Estimates for ideal, clean interfaces

{"formula": "B20 PdGa(100) grown on orthorhombic SrNbO3(010)", "xc": "surrogate r2SCAN+rVV10", "work of separation [J/m²]": 1.59}
{"formula": "rhombohedral Ni3S2(10-11) grown on hexagonal NbSe2(0001)", "xc": "surrogate r2SCAN+rVV10", "work of separation [J/m²]": 0.63}